6H SiC (0001)B/CdGeAs2 (100) heterojunction | ML-r2SCAN+rVV10 with HSE06 band edges | band offset VBM(SiC) − VBM(CdGeAs2): -1.2 eV
Co2VTe2 [Pnma, #62] | ML-r2SCAN+D4 | estimated E_gap: 0.0 eV
Pnma PtSi(100) on Fm-3m PaN(100) | ML-r2SCAN+rVV10 (remark: this method failed a lab check) | work of separation: 3.0 J m-2
Ca2AuZn3Ta4 [P-4m2, #115] | ML-r2SCAN | plasma frequency: 3.3 eV